README: all listed values are machine-learned estimates of what the stated method would give and should not be cited as calculations or measurements. Some random noise has been added.

For a single Ru interstitial held at a complex of one vacancy and two Mg on adjoining lattice sites in germanium (Ge), the interstitial trapping energy (energy before capture minus energy after, neutral charge states throughout) expected from estimated HSE06 is about 2.1 eV.
Q: What is the estimated HSE06 complex binding energy (> 0 is attractive) for neutral pair from neutral constituents for the Pt_Si-Ru_Si associate in zinc-blende Si0.5Ge0.5 (F-43m, atomically ordered alloy)? A: 0.5 eV.
The table lists the estimated HSE06 neutral-interstitial binding energy for the defect in diamond-cubic Ge made by adding an extra Nb atom between lattice sites to the Se4V complex as about 1.44 eV.
Here the attachment energy (one extra neutral interstitial joining a neutral cluster, positive if bound) for α-germanium containing the Ag_i defect attached to a vacancy with two Sn on neighbouring lattice sites is given by estimated HSE06 as 2.55 eV.
For a system consisting of the Al-Cu pair (AlSi–CuSi) in Si-I, the estimated HSE06 association energy (neutral defects, positive = bound) is about 0.9 eV.
Going by estimated HSE06, the binding energy (positive if they attract) (between neutral defects) for a Li–N defect pair (Li<sub>Ge</sub>–N<sub>Ge</sub>) in zincblende SiGe (an ordered alloy) should be 1.3 eV.
